These calculated values have been blurred a little, so none is exact

[approximate DFT-HSE06] HfO2 in Pca2_1, C_{O}–Ta_{Hf}: binding energy Eb (positive means attraction) for (C_{O}-Ta_{Hf})′′′ from C_{O}′′ + Ta_{Hf}′ = 0.22 eV
[approximate DFT-HSE06] alpha-Al2O3, Zn_{Al}–v_{O}: acceptor level (0/-) above Ev = 4 eV